Machine-learning estimates, not calculations

ML-predicted r²SCAN+rVV10 predicts that hexagonal GaN(11-20)/TlCl(100) has an interfacial work of separation of 0.47 J m⁻².